Estimated by a model fitted to DFT

According to ML-estimated DFT-HSE06, the P(C)–Ru(C) complex in 4H-SiC (space group P63mc, hexagonal) (remark: shallow levels aren't counted) has an acceptor ionization energy (−/0) of 3.09 eV. According to ML-estimated DFT-HSE06, a vacancy of O next to interstitial K in HfO2 (space group Pca21) has a binding energy of the complex (> 0 is attractive) for V(O)^2+ + K(i)^+ ⇌ (V(O)–K(i))^3+ of 0.15 eV.